Surrogate-model predictions

We ran ML-HSE06 on F occupying one N site next to the Y_Ga substitutional defect in wurtzite GaN [P63mc] and found that its E_B (neutral) is 0.8 eV. When an empty O lattice site in the first coordination shell of one Nb atom in place of a host Al atom in α-Al2O3 is calculated with ML-predicted HSE06, the binding energy for E_F pinned at the conduction band's bottom is 2.48 eV. When the Sc_Si-H_i complex in 4H-SiC [P63mc] is calculated with ML-HSE06, the pair binding energy at total charge 0 is 1.69 eV. When Te at a site normally held by Si as a nearest neighbour of the Co interstitial in c-Si is calculated with estimated HSE06, the binding energy (positive if they attract) (between neutral defects) is 0.45 eV. When a single Na atom replacing Zr with C substituting for O as its nearest neighbour in monoclinic ZrO2 is calculated with ML-predicted HSE06 (remark: shallow levels aren't counted), the position of the +1/0 level above the VBM is 3.47 eV. We ran ML-estimated HSE06 on the first-neighbour pair formed by the Re-on-Hf substitution and Ba at a site normally held by Hf in monoclinic HfO2 and found that its fixed-charge binding energy (q = -3) is -0.14 eV. We ran ML-predicted HSE06 on the Al_Hf-V_Zr complex in HfZrO4 [Pc] (an ordered alloy) and found that its binding energy for Al_Hf(-1) + v_Zr(0) → Al_Hf–v_Zr(-1) is 0.88 eV. When a vacant O site next to interstitial Cu in alpha-quartz SiO2 [P3221] is calculated with surrogate HSE06, the Fermi-level-dependent binding energy at the valence band's top is -2.41 eV. When one Zr atom in place of a host Ge atom and a single As atom replacing Ge on neighbouring sites in quartz-type GeO2 is calculated with ML-estimated HSE06, the energy gain upon As_Ge(+1) + Zr_Ge(0) → As_Ge–Zr_Ge(+1) is 0.26 eV. When the nearest-neighbour pair of Zn at a site normally held by Ge and an interstitial Fe atom in germanium is calculated with estimated HSE06, the neutral-state association energy is 1.51 eV. When a K atom at an interstitial site beside a Ca atom occupying a Sn site in rutile SnO2 is calculated with surrogate HSE06, the binding energy evaluated at mid-gap is 1.2 eV. We ran ML-predicted HSE06 on Re occupying one Mo site as a nearest neighbour of a single Ti atom replacing Mo in molybdenite (MoS2) [P63/mmc] and found that its neutral complex dissociation energy is 1.28 eV.